According to ML-r2SCAN, CaLi2F4 (space group Cmmm) has a slope of E<sub>g</sub> versus pressure of 76 meV/GPa.
According to ML-r2SCAN, BeIn<sub>2</sub>S<sub>4</sub> (space group Fd-3m) has a slope of E<sub>g</sub> versus pressure of 16 meV/GPa.
At the ML-r2SCAN level, ScBi2O4Cl (space group P4/mmm) shows a slope of E<sub>g</sub> versus pressure of -33 meV/GPa.
According to ML-r2SCAN+rVV10, Zr<sub>2</sub>Sb<sub>2</sub>Se<sub>40</sub>S<sub>3</sub> (space group P2<sub>1</sub>/m) has a slope of E<sub>g</sub> versus pressure of -45 meV/GPa.
According to ML-r2SCAN+rVV10, Ba2OS (space group R-3m) has a slope of E<sub>g</sub> versus pressure of -36 meV/GPa.
At the ML-r2SCAN level, Gd3Re2O9 (space group P-1) shows a slope of E<sub>g</sub> versus pressure of -3 meV/GPa.
At the ML-r2SCAN level, GeRhTe (space group P2<sub>1</sub>/c) shows a slope of E<sub>g</sub> versus pressure of 10 meV/GPa.
According to ML-r2SCAN+U, Sr4In2O7 (space group P21/c) has a slope of E<sub>g</sub> versus pressure of 28 meV/GPa.
At the ML-r2SCAN level, Mg6Se5Te (space group C2/m) shows a slope of E<sub>g</sub> versus pressure of 19 meV/GPa.
At the ML-r2SCAN+U+rVV10 level, CoMoSeS<sub>6</sub> (space group P2<sub>1</sub>2<sub>1</sub>2) shows a slope of E<sub>g</sub> versus pressure of -61 meV/GPa.
According to ML-r2SCAN, BiAsSe (space group P2<sub>1</sub>3) has a slope of E<sub>g</sub> versus pressure of -34 meV/GPa.
According to ML-r2SCAN+rVV10, AlBi₃Se₃O₃ (space group Cmc2₁) has a slope of E<sub>g</sub> versus pressure of -11 meV/GPa.
At the ML-r2SCAN+U level, SrRuO5 (space group P6422) shows a slope of E<sub>g</sub> versus pressure of -9 meV/GPa.
According to ML-r2SCAN, MgZrO<sub>3</sub> (space group P4mm) has a slope of E<sub>g</sub> versus pressure of 5 meV/GPa.
According to ML-r2SCAN+rVV10, Sr2HgSbAs (space group P21/m) has a slope of E<sub>g</sub> versus pressure of 14 meV/GPa.
At the ML-r2SCAN level, Ca<sub>2</sub>PdZrO<sub>6</sub> (space group P2<sub>1</sub>/c) shows a slope of E<sub>g</sub> versus pressure of 17 meV/GPa.
At the ML-r2SCAN level, PdCdF<sub>6</sub> (space group P-1) shows a slope of E<sub>g</sub> versus pressure of 15 meV/GPa.
At the ML-r2SCAN+U level, CsNiH<sub>9</sub>C<sub>2</sub>O<sub>10</sub> (space group P-1) shows a slope of E<sub>g</sub> versus pressure of 45 meV/GPa.
At the ML-r2SCAN level, AgGa5S8 (space group F-43m) shows a slope of E<sub>g</sub> versus pressure of 61 meV/GPa.
According to ML-r2SCAN, InTe2 (space group Pnnm) has a slope of E<sub>g</sub> versus pressure of -71 meV/GPa.
According to ML-r2SCAN, CoTe<sub>3</sub>P<sub>3</sub>Ir<sub>2</sub> (space group P-3) has a slope of E<sub>g</sub> versus pressure of 4 meV/GPa.
At the ML-r2SCAN+U level, MnMoF<sub>4</sub> (space group P2<sub>1</sub>/c) shows a slope of E<sub>g</sub> versus pressure of 10 meV/GPa.
At the ML-r2SCAN+U level, YPdWO<sub>6</sub> (space group C2) shows a slope of E<sub>g</sub> versus pressure of -8 meV/GPa.
According to ML-r2SCAN, Ag<sub>2</sub>TeO<sub>5</sub> (space group Cc) has a slope of E<sub>g</sub> versus pressure of 0 meV/GPa.